Surrogate-model predictions

crystal & space group & case & method & result \\
\hline
3C-SiC & #216 & pair made of Te replacing C and Au replacing C & surrogate HSE06 & complex binding energy for $\mathrm{Au_{C}}^{3-}$ + $\mathrm{Te_{C}}^{2+}$ → ($\mathrm{Au_{C}}$-$\mathrm{Te_{C}}$)$^{-}$ (isolated defects minus complex) 2.07 eV \\
zincblende Si$_{0.5}$Ge$_{0.5}$ & #216 & pair made of Ni in an interstitial position and the Ge vacancy, modeled as an ordered alloy & estimated HSE06 & complex binding energy for $\mathrm{V_{Ge}}^{2-}$ + $\mathrm{Ni_{i}}^{0}$ → ($\mathrm{V_{Ge}}$-$\mathrm{Ni_{i}}$)$^{2-}$ (isolated defects minus complex) 1.85 eV \\
zircon-type HfSiO$_4$ & - & pair made of W replacing Si and C replacing O & surrogate HSE06 & complex binding energy for $\mathrm{C_{O}}^{0}$ + $\mathrm{W_{Si}}^{2+}$ → ($\mathrm{C_{O}}$-$\mathrm{W_{Si}}$)$^{2+}$ (isolated defects minus complex) 1.45 eV \\
low quartz (SiO$_2$) & - & pair made of Li in an interstitial position and Ge replacing Si & ML-estimated HSE06 & complex binding energy for neutral pair from neutral constituents (isolated defects minus complex) 1.8 eV \\
wurtzite GaN & - & pair made of Sc replacing Ga and Na replacing Ga & ML-predicted HSE06 & complex binding energy for $\mathrm{Na_{Ga}}^{2-}$ + $\mathrm{Sc_{Ga}}^{0}$ → ($\mathrm{Na_{Ga}}$-$\mathrm{Sc_{Ga}}$)$^{2-}$ (isolated defects minus complex) 0.02 eV \\
monoclinic ZrO2 & P21/c & Na on Zr's site next to a vacancy of O & ML-HSE06 & complex binding energy for $\mathrm{Na_{Zr}}^{3-}$ + $\mathrm{V_{O}}^{2+}$ → ($\mathrm{Na_{Zr}}$-$\mathrm{V_{O}}$)$^{-}$ (isolated defects minus complex) 2.13 eV \\
α-quartz GeO$_2$ & - & pair made of Zn replacing Ge and Sc replacing Ge & ML-HSE06 & complex binding energy for $\mathrm{Sc_{Ge}}^{-}$ + $\mathrm{Zn_{Ge}}^{2-}$ → ($\mathrm{Sc_{Ge}}$-$\mathrm{Zn_{Ge}}$)$^{3-}$ (isolated defects minus complex) -1.47 eV \\
rhombohedral LaAlO3 & R-3c & interstitial Li next to interstitial Ni & ML-predicted HSE06 & complex binding energy for $\mathrm{Li_{i}}^{+}$ + $\mathrm{Ni_{i}}^{0}$ → ($\mathrm{Li_{i}}$-$\mathrm{Ni_{i}}$)$^{+}$ (isolated defects minus complex) 0.24 eV \\
molybdenite (MoS$_2$) & #194 & pair made of Ti replacing Mo and Nb replacing Mo & ML-estimated HSE06 & complex binding energy for neutral pair from neutral constituents (isolated defects minus complex) -0.05 eV \\
InGaZnO$_4$ & #10 & pair made of Ta replacing Ga and Na replacing In, modeled as an ordered alloy & ML-predicted HSE06 & complex binding energy for p-type limit, E$_F$ = E$_v$ (isolated defects minus complex) 0.14 eV \\
sapphire (Al$_2$O$_3$) & - & pair made of Cu in an interstitial position and F replacing O & ML-HSE06 & complex binding energy for $\mathrm{F_{O}}^{+}$ + $\mathrm{Cu_{i}}^{-}$ → ($\mathrm{F_{O}}$-$\mathrm{Cu_{i}}$)$^{0}$ (isolated defects minus complex) 1.78 eV \\
C-type Y$_2$O$_3$ & - & pair made of Te replacing O and Sn replacing Y & ML-predicted HSE06 & complex binding energy for $\mathrm{Sn_{Y}}^{-}$ + $\mathrm{Te_{O}}^{0}$ → ($\mathrm{Sn_{Y}}$-$\mathrm{Te_{O}}$)$^{-}$ (isolated defects minus complex) 1.06 eV \\
MgO & #225 & pair made of the O vacancy and Hf replacing Mg & ML-HSE06 & complex binding energy for neutral pair from neutral constituents (isolated defects minus complex) 0.94 eV \\
alpha-BeO & - & pair made of F replacing O and C replacing O & estimated HSE06 & complex binding energy for $\mathrm{C_{O}}^{2-}$ + $\mathrm{F_{O}}^{+}$ → ($\mathrm{C_{O}}$-$\mathrm{F_{O}}$)$^{-}$ (isolated defects minus complex) 2.09 eV \\
Si$_2$N$_2$O & #36 & pair made of Na in an interstitial position and F replacing O & ML-predicted HSE06 & complex binding energy for neutral pair from neutral constituents (isolated defects minus complex) 4.1 eV \\
diamond cubic Si & Fd-3m & vacancy of Si next to interstitial Fe & ML-HSE06 & complex binding energy for $\mathrm{V_{Si}}^{2-}$ + $\mathrm{Fe_{i}}^{0}$ → ($\mathrm{V_{Si}}$-$\mathrm{Fe_{i}}$)$^{2-}$ (isolated defects minus complex) 1.92 eV \\
alpha-CaF$_2$ & - & pair made of H in an interstitial position and C in an interstitial position & ML-estimated HSE06 & complex binding energy for neutral pair from neutral constituents (isolated defects minus complex) 2.61 eV \\
monoclinic HfO$_2$ & #14 & pair made of P replacing Hf and Ca replacing Hf & ML-estimated HSE06 & complex binding energy for $\mathrm{Ca_{Hf}}^{2-}$ + $\mathrm{P_{Hf}}^{+}$ → ($\mathrm{Ca_{Hf}}$-$\mathrm{P_{Hf}}$)$^{-}$ (isolated defects minus complex) 1.05 eV \\
wurtzite ZnO & - & pair made of Ni in an interstitial position and Se replacing O & ML-predicted HSE06 & complex binding energy for neutral pair from neutral constituents (isolated defects minus complex) 0.22 eV \\
zincblende GaSb & - & pair made of F replacing Sb and B replacing Ga & ML-estimated HSE06 & complex binding energy for neutral pair from neutral constituents (isolated defects minus complex) 0.24 eV \\
hexagonal La$_2$O$_3$ & #164 & pair made of interstitial O and W replacing La & ML-predicted HSE06 & complex binding energy for n-type limit, E$_F$ = E$_c$ (isolated defects minus complex) -0.3 eV \\
CuAu-I ordered In$_{0.5}$Ga$_{0.5}$As & - & pair made of Sn replacing In and Sc replacing In, modeled as an ordered alloy & estimated HSE06 & complex binding energy for neutral pair from neutral constituents (isolated defects minus complex) -0.03 eV \\
wurtzite AlN & - & pair made of Sc replacing Al and Ba replacing Al & estimated HSE06 & complex binding energy for neutral pair from neutral constituents (isolated defects minus complex) 0.13 eV \\
tetragonal SrTiO$_3$ & - & pair made of the Sr vacancy and Si replacing Sr & ML-predicted HSE06 & complex binding energy for $\mathrm{Si_{Sr}}^{2+}$ + $\mathrm{V_{Sr}}^{2-}$ → ($\mathrm{Si_{Sr}}$-$\mathrm{V_{Sr}}$)$^{0}$ (isolated defects minus complex) 0.34 eV \\
c-In$_2$O$_3$ & - & pair made of the O vacancy and Cu replacing In & ML-estimated HSE06 & complex binding energy for $\mathrm{Cu_{In}}^{2-}$ + $\mathrm{V_{O}}^{2+}$ → ($\mathrm{Cu_{In}}$-$\mathrm{V_{O}}$)$^{0}$ (isolated defects minus complex) 2.43 eV \\
zincblende BN & - & pair made of interstitial N and Fe replacing B & ML-predicted HSE06 & complex binding energy for $\mathrm{Fe_{B}}^{+}$ + $\mathrm{N_{i}}^{+}$ → ($\mathrm{Fe_{B}}$-$\mathrm{N_{i}}$)$^{2+}$ (isolated defects minus complex) 1.03 eV \\
ordered Hf$_{0.5}$Zr$_{0.5}$O$_2$ & #7 & pair made of Si replacing Zr and Ga replacing Hf, modeled as an ordered alloy & ML-estimated HSE06 & complex binding energy for $\mathrm{Ga_{Hf}}^{-}$ + $\mathrm{Si_{Zr}}^{+}$ → ($\mathrm{Ga_{Hf}}$-$\mathrm{Si_{Zr}}$)$^{0}$ (isolated defects minus complex) 0.61 eV \\
diamond-cubic Ge & Fd-3m & S on Ge's site next to interstitial O & ML-predicted HSE06 & complex binding energy for $\mathrm{S_{Ge}}^{0}$ + $\mathrm{O_{i}}^{0}$ → ($\mathrm{S_{Ge}}$-$\mathrm{O_{i}}$)$^{0}$ (isolated defects minus complex) 0.62 eV \\
rutile SnO$_2$ & - & pair made of Fe in an interstitial position and C replacing O & ML-estimated HSE06 & complex binding energy for $\mathrm{C_{O}}^{6+}$ + $\mathrm{Fe_{i}}^{2+}$ → ($\mathrm{C_{O}}$-$\mathrm{Fe_{i}}$)$^{8+}$ (isolated defects minus complex) -2.75 eV \\
ceria (CeO$_2$) & #225 & pair made of Ta replacing Ce and C replacing O & estimated HSE06 & complex binding energy for $\mathrm{C_{O}}^{4+}$ + $\mathrm{Ta_{Ce}}^{+}$ → ($\mathrm{C_{O}}$-$\mathrm{Ta_{Ce}}$)$^{5+}$ (isolated defects minus complex) 0.69 eV \\
monoclinic Ga$_2$O$_3$ & - & pair made of Mg replacing Ga and a Ga-on-O antisite defect & ML-predicted HSE06 & complex binding energy for E$_F$ = E$_v$ + E$_g$/2 (isolated defects minus complex) 1.63 eV \\
zincblende InP & - & pair made of Ca replacing In and Be replacing In & surrogate HSE06 & complex binding energy for $\mathrm{Be_{In}}^{-}$ + $\mathrm{Ca_{In}}^{-}$ → ($\mathrm{Be_{In}}$-$\mathrm{Ca_{In}}$)$^{2-}$ (isolated defects minus complex) -0.17 eV \\